Task: estimate the ML-DFT (r2SCAN) result for BaSr2BH3S6 (R3c).
Answer: predicted band gap 3.3 eV

Task: estimate the ML-r2SCAN with HSE06's shift result for glassy Al0.46Si0.32Ti0.22O1.77 (remark: a learned potential made the glass; this method failed a lab check).
Answer: predicted Tauc gap 4.5 eV

Task: estimate the ML-r2SCAN+rVV10 result for a Ti4TeSe7(10-11) slab (P3m1).
Answer: vacuum work function 5.4 eV

Q: What does ML-DFT (r2SCAN) give for LiBeVSe2S (P63/mmc)?
A: The hole effective mass is 1.6 m₀.

Task: estimate the ML-DFT (r2SCAN) result for the point defect Vac_Mo (q = 0) in Ti4V5Mo3B8C4 (Amm2) (Mo-rich conditions).
Answer: formation energy 3.4 eV

Q: What does ML-hybrid DFT (HSE06) give for the point defect Ba_K in KPaO2S (P4mm) (remark: further charges may be stable)?
A: The (0/+) level relative to the valence band maximum is 3.1 eV.

Q: What does ML-DFT (r2SCAN) give for NbCrMnAg (F-43m)?
A: The bulk modulus K is 119 GPa.

Q: What does ML-DFT (r2SCAN) give for AgHf2ZnAl8 (Pmm2)?
A: The predicted band gap is 0.0 eV.

Task: estimate the ML-r2SCAN+rVV10 result for glassy Ti0.42Nb0.26Sr0.25Ge0.07O1.88 (remark: a learned potential made the glass).
Answer: formation energy -3.1 eV per atom

Task: estimate the ML-DFT (r2SCAN) result for the palladium–zirconium anti-site defect pair in ZrPdCu4 (F-43m) (charge: 0).
Answer: swap energy ΔE_swap for two nearby atoms 1.5 eV

Task: estimate the ML-DFT (r2SCAN) result for Zr3AlN (Cmcm).
Answer: intrinsic resistivity at 300 K 32 uOhm cm

Task: estimate the ML-DFT (r2SCAN) result for Sc2ZnSb (P4/mmm).
Answer: formation energy -0.6 eV per atom

Q: What does ML-r2SCAN+rVV10 give for glassy Ta0.5Pb0.37Ga0.13O1.815 (remark: a learned potential made the glass)?
A: The formation energy is -2.5 eV per atom.

Q: What does ML-DFT (r2SCAN) give for the gallium arsenide (110)–iron tetraboride interface?
A: The interface energy is 1.8 J/m^2.

Task: estimate the ML-DFT (r2SCAN) result for the (001) surface of Ra3AlO4F (I4/mcm).
Answer: surface energy per unit area 0.7 J/m^2

Task: estimate the ML-DD-RSH-CAM result for the point defect Si_As in Sr3As4 (Fdd2) (remark: further charges may be stable).
Answer: (-/0) level relative to the valence band maximum 0.7 eV

Q: What does ML-DFT (r2SCAN) give for a Ca2AlGe6(110) slab (C2/m)?
A: The vacuum work function is 3.9 eV.

Task: estimate the ML-r2SCAN+rVV10 result for the hexagonal nickel arsenide (10-11)/L12 HfIr3 (111) interface (remark: this method failed a lab check).
Answer: work of separation 3.7 J/m^2

Q: What does ML-r2SCAN+U give for Cs3K3Sr2HgO6 (P-1)?
A: The hole effective mass is 10 m₀.

Task: estimate the ML-r2SCAN+rVV10 result for glassy Ag0.39Ga0.05Se0.56 (remark: a learned potential made the glass).
Answer: mass density 6.6 g cm⁻³

Q: What does ML-DFT (PBEsol) give for Ir2ZnGe (Fm-3m)?
A: The bulk modulus K is 247 GPa.

Task: estimate the ML-r2SCAN+rVV10 with HSE06 band edges result for single-layer bismuth oxybromide/titanium (10-11) (remark: this method failed a lab check).
Answer: φ_Bn -0.5 eV

Q: What does ML-DFT (r2SCAN) give for glassy Sn0.36Ge0.29Te0.35 (remark: a learned potential made the glass)?
A: The static relative permittivity ε_r is 38.

Q: What does ML-DFT (r2SCAN) give for a LuMn2Si2(103) slab (I4/mmm)?
A: The adsorption energy of H2O calculated with the r²SCAN functional is -0.9 eV.

Task: estimate the ML-hybrid DFT (HSE06) result for K2PbGeO4 (Pmmn).
Answer: predicted band gap 4.3 eV

Task: estimate the ML-r2SCAN+U result for LaMnCrO6 (P-31c).
Answer: shear modulus G 54 GPa

Task: estimate the ML-DFT (r2SCAN) result for the (111) surface of PbF2 (Fm-3m).
Answer: surface energy per unit area 0.3 J/m^2

Q: What does ML-DFT (r2SCAN) give for a PdZn3(110) slab (Pm-3m)?
A: The vacuum work function is 4.5 eV.

Task: estimate the ML-optB86b-vdW result for CdPo2Se3S2 (P4/mmm).
Answer: predicted band gap 0.0 eV

Task: estimate the ML-hybrid DFT (HSE06) result for Cs2CaZnCl6 (Fm-3m).
Answer: predicted band gap 5.7 eV

Q: What does ML-hybrid DFT (HSE06) give for Cs2PtS2 (Immm)?
A: The predicted band gap is 2.4 eV.

Task: estimate the ML-DFT (r2SCAN) result for GeH5C5N2 (I-4m2).
Answer: ε_∞ (r2SCAN) 2.9